Estimates for ideal, clean interfaces

Im-3m W(100) on P63mc BeO(10-10)
functional: ML-predicted r2SCAN+rVV10
remark: this method failed a lab check: work of separation
work of separation per unit area: 1.5 J m-2

YPt₃(100)/NbIr₃(111) stack
functional: ML-predicted r2SCAN+rVV10
work of separation per unit area: 4.6 J m-2